Output of a DFT surrogate for materials that may not exist:

The point defect V_Ge⁰ in HfZr₃Si₂Ge₆ (space group #216) (Ge-rich) was studied in ML-r²SCAN, where its formation enthalpy equals 0.67 eV.